formula, symmetry, case, method, remark, result
pseudobrookite-type Ta3N5(110)–Ni(111) interface, -, -, ML-r2SCAN+rVV10 with HSE06 band edges, -, ΦBn 0.51 eV
RbInN, C2/m, -, ML-r2SCAN+rVV10, -, me* 0.33 m_e
Ru(10-11) contact to single-layer GeS, -, -, ML-r2SCAN+rVV10 with HSE06 band edges, this method failed a lab check, ΦBn 0.79 eV
monoclinic PaPO5, C2/c, (110) face, ML-r2SCAN+rVV10, -, E_surf 0.72 J/m2